Estimated by a model fitted to DFT

{"compound": "wurtzite ZnO", "space_group": "P63mc", "system": "As on O's site next to In on Zn's site", "method": "ML-estimated HSE06 hybrid DFT", "association energy (positive if bound) for Fermi level at the conduction band minimum [eV]": 0.76}
{"compound": "beta-Ga2O3", "space_group": "C2/m, monoclinic", "system": "titanium–iron complex (Ti_Ga–Fe_Ga)", "method": "ML-predicted HSE06 hybrid DFT", "association energy (positive if bound) for Fe_Ga^• + Ti_Ga^• ⇌ (Fe_Ga-Ti_Ga)^•• [eV]": -0.23}
{"compound": "4H-SiC", "space_group": "P63mc, hexagonal", "system": "nitrogen–gallium complex (N_i–Ga_Si)", "method": "ML-predicted HSE06 hybrid DFT", "association energy (positive if bound) for neutral defects [eV]": 1.59}
{"compound": "c-Si", "system": "palladium–gallium complex (Pd_Si–Ga_Si)", "method": "estimated HSE06 hybrid DFT", "association energy (positive if bound) for Ga_Si′ + Pd_Si^• ⇌ (Ga_Si-Pd_Si)^× [eV]": 0.8}